Q: What does ML-r2SCAN give for trigonal strontium molybdenum tin arsenide SrMo<sub>2</sub>SnAs<sub>6</sub> [P-3m1, No. 164]?
A: The predicted VBM–CBM gap is 0.00 eV.

Task: estimate the ML-r2SCAN result for monoclinic cesium iridium oxide CsIr<sub>3</sub>O<sub>6</sub> [Cm, No. 8].
Answer: predicted VBM–CBM gap 0.00 eV